Estimates for ideal, clean interfaces

ML-predicted r²SCAN+rVV10 predicts that CuAu3(111) covered by Sr(0001) has a work of separation of 2.3 J/m².
ML-predicted r²SCAN+rVV10 gives LiPd(10-11) covered by PdCu3(100) a work of separation of 3.02 J/m².